ML estimates for known or invented materials:

B8Pd5Pt5Si8 in R-3m was studied in ML-DFT (r2SCAN), where its formation energy from the elements equals -0.26 eV atom⁻¹.
C2/c BiVO4(010) on I-42d CuInS2(101) was studied in ML-r²SCAN+rVV10 (remark: this method failed a lab check), where its ideal work of separation (W_sep) equals 0.62 J m⁻².
Within ML-hybrid DFT (HSE06), the V(Li) defect in Cu3Li3P2S8 in P1 (remark: further charges may be stable) is found to have a trap level E_t − E_v (0/-) of 0.23 eV.
CuLi3Mg4Mo12Na12O48 in R-3 was studied in ML-hybrid DFT (HSE06), where its predicted energy band gap equals 3.03 eV.
Within ML-DFT (r2SCAN), KNa3Cd4F12 in Fmmm is found to have a predicted energy band gap of 4.15 eV.
Ag3Pd5 in R-3c was studied in ML-DFT (r2SCAN), where its predicted energy band gap equals 0.00 eV.
Within ML-DFT (r2SCAN), Ag2Sn3Y18Zn9 in Pmmn is found to have a Drude plasma energy ħΩ_p of 1.52 eV.
Within ML-DFT (r2SCAN), N2ScZr2 in Immm is found to have a shear elastic modulus of 107 GPa.
Within ML-r²SCAN and PBEsol+U, CrSe4TiV in Cm is found to have an electronic dielectric constant of 15.8.
Within ML-r²SCAN+rVV10, BrO4Y in Aem2 is found to have a bulk modulus B_0 of 74 GPa.
BrLiNa2O in C2/m was studied in ML-r²SCAN+rVV10, where its average electron effective mass equals 0.39 m_0.
amorphous Ge0.8Mg0.2O1.8 on monolayer MoS2 was studied in ML-r²SCAN with hybrid band edges (remark: a learned potential made the glass; this method failed a lab check), where its conduction band lineup (Ge0.8Mg0.2O1.8 measured from MoS2) equals 0.83 eV.
Within ML-DFT (PBEsol), CoFe2GeMoTi(001) in P-42m is found to have a WF of 4.11 eV.
Ca solute in Cu at 750 K was studied in ML-DFT (r2SCAN), where its segregation free energy at grain boundaries (ΔF_seg) equals -1.34 eV.
Migration of the oxygen vacancy in BaCu2O4Sr in Amm2 (ion charge: -2, path: the easiest) was studied in ML-r²SCAN+rVV10 on a learned potential's paths, where its migration energy equals 0.95 eV.
Within ML-r²SCAN+rVV10, glassy Si0.43Ga0.32Ca0.25O0.42N0.78 (remark: a learned potential made the glass) is found to have an elastic modulus of 133 GPa.
Au4IPtZn in P4/mmm was studied in ML-DFT (r2SCAN), where its formation energy from the elements equals -0.09 eV atom⁻¹.
Zr5Te4(100) (I4/m) on a RhTe(10-10) (P63/mmc) substrate was studied in ML-r²SCAN+rVV10 (remark: this method failed a lab check), where its ideal work of separation (W_sep) equals 0.90 J m⁻².
the GaAs1−xPx (x = 0.3125)/InAs interface grown on GaAs(001) was studied in ML-HSE06 + SOC (remark: this method failed a lab check), where its conduction band lineup (InAs measured from GaAs0.6875P0.3125) equals -0.75 eV.
glassy Ge23As5Te42Se30 was studied in ML-r²SCAN with HSE06's shift (remark: a learned potential made the glass; this method failed a lab check), where its predicted Tauc bandgap E_g equals 0.90 eV.
CsO7P2Pu in P21/c was studied in ML-r²SCAN+rVV10, where its bulk modulus B_0 equals 52 GPa.
Within ML-hybrid DFT (HSE06), amorphous Ge54Sr46 oxide (remark: a learned potential made the glass) is found to have a predicted bandgap with tail states of 4.64 eV.
Within ML-DFT (r2SCAN), the a-SiO2/a-HfO2 interface with Mg–Zr oxide interlayer (cation ratio 50:50, total cation dose 10.9×10¹⁴ cm⁻²) (remark: a learned potential made the glass; this method failed a lab check; the HfO2 is largely crystalline) is found to have a threshold voltage shift of -0.186 V.
Within ML-DFT (r2SCAN), glassy 48.1Al2O3·26.7MgO·25.2SiO2 (remark: a learned potential made the glass) is found to have a formation energy of -3.05 eV atom⁻¹.